Estimated by a model fitted to DFT

Q: What does estimated r2SCAN+rVV10 give for HgPo(100) [Fm-3m]/Pd13Te3(100) [Fd-3m]?
A: The separation work is 2.14 J/m^2.

Q: What does estimated r2SCAN+rVV10 give for I4/mcm V5Si3(110) on Pm-3m TmAu(100)?
A: The separation work is 3.35 J/m^2.

Task: estimate the estimated r2SCAN+rVV10 result for P63/mmc Be(0001) on R-3m RbHoO2(0001) (remark: this method failed a lab check: work of separation).
Answer: separation work 0.43 J/m^2

Task: estimate the estimated r2SCAN+rVV10 result for ScRh3(100) [Pm-3m]/HfO2(001) [P42/nmc] (remark: this method failed a lab check: work of separation).
Answer: separation work 2.13 J/m^2

Task: estimate the estimated r2SCAN+rVV10 result for Li(110) bonded to Sr-terminated SrMoO3(001) (remark: this method has passed no lab check, and failed one on pairs that react).
Answer: ideal work of separation (W_sep) 1.06 J/m^2

Q: What does estimated r2SCAN+rVV10 give for Bi2O3(10-1) [P21/c]/Ba2ZrO4(110) [I4/mmm]?
A: The separation work is 0.53 J/m^2.

Task: estimate the estimated r2SCAN+rVV10 result for PtSi(100) [Pnma]/YSb(100) [Fm-3m].
Answer: separation work 1.54 J/m^2

Task: estimate the estimated r2SCAN+rVV10 result for PbTiO3(100) [Pm-3m]/Si3N4(10-10) [P63/m].
Answer: separation work 2.68 J/m^2

Q: What does estimated r2SCAN+rVV10 give for PdGe(011) [Pnma]/Cd(0001) [P63/mmc]?
A: The separation work is 1.44 J/m^2.

Task: estimate the estimated r2SCAN+rVV10 result for ZrPtGe(100) [Pnma]/YSb(100) [Fm-3m].
Answer: separation work 1.9 J/m^2

Q: What does estimated r2SCAN+rVV10 give for TlSbTe2(0001) [R-3m]/C(111) [Fd-3m]?
A: The separation work is 1.09 J/m^2.

Q: What does estimated r2SCAN+rVV10 give for AuSn(0001) [P63/mmc]/Ge4As2Te7(0001) [R-3m] (remark: this method failed a lab check: work of separation)?
A: The separation work is 1.05 J/m^2.

Q: What does estimated r2SCAN+rVV10 give for Ca3BiN(110) [Pm-3m]/LuNiSb(110) [F-43m]?
A: The separation work is 1.09 J/m^2.

Task: estimate the estimated r2SCAN+rVV10 result for Na3Sb(10-10) [P63/mmc]/6H SiC(0001)B.
Answer: separation work 1.47 J/m^2

Task: estimate the estimated r2SCAN+rVV10 result for ZrS(001) [P4/nmm]/Ni2Si(101) [Pnma].
Answer: separation work 1.42 J/m^2

Task: estimate the estimated r2SCAN+rVV10 result for Sn(110) [I41/amd]/V2B3(111) [Cmcm].
Answer: separation work 2.11 J/m^2

Task: estimate the estimated r2SCAN+rVV10 result for NiSb(10-11) [P63/mmc]/Na(100) [Im-3m].
Answer: separation work 1.25 J/m^2

Task: estimate the estimated r2SCAN+rVV10 result for C2/m BaBiO3(10-1) on Pnma LaYO3(001).
Answer: separation work 2.13 J/m^2

Task: estimate the estimated r2SCAN+rVV10 result for K(110) on ZrO2(111) (baddeleyite structure) (remark: this method failed a lab check: a work of adhesion's change between two substrates).
Answer: ideal work of separation (W_sep) 0.56 J/m^2

Task: estimate the estimated r2SCAN+rVV10 result for P63/mmc Cr2AlC(0001) on R-3c GaF3(0001) (remark: this method failed a lab check: work of separation).
Answer: separation work 2.11 J/m^2

Q: What does estimated r2SCAN+rVV10 give for Cr5B3(101) [I4/mcm]/ZrAl3(001) [I4/mmm]?
A: The separation work is 4.35 J/m^2.

Task: estimate the estimated r2SCAN+rVV10 result for Ba3SnO(100) [Pm-3m]/Zr5Si3(10-10) [P63/mcm].
Answer: separation work 1.84 J/m^2

Q: What does estimated r2SCAN+rVV10 give for Nb2GaC(0001) [P63/mmc]/CuI(10-10) [P63mc] (remark: this method failed a lab check: work of separation)?
A: The separation work is 2.2 J/m^2.

Q: What does estimated r2SCAN+rVV10 give for Gd3NbO7(100) [Cmcm]/YAlO3(100) [Pnma]?
A: The separation work is 2.06 J/m^2.